These calculated values have been blurred a little, so none is exact

## h-boron nitride, N-N pair (NB–NB)
approximate HSE06 results
binding energy ((N_{B}–N_{B})× formed from N_{B}× + N_{B}×, energy released on pairing): 0.47 eV

## wurtzite GaN (space group P63mc), As on N's site next to Cd on Ga's site
approximate HSE06 results
remark: As_N–Cd_Ga can rearrange into a lower defect
binding energy ((As_{N}–Cd_{Ga})× formed from As_{N}× + Cd_{Ga}×, energy released on pairing): 0.86 eV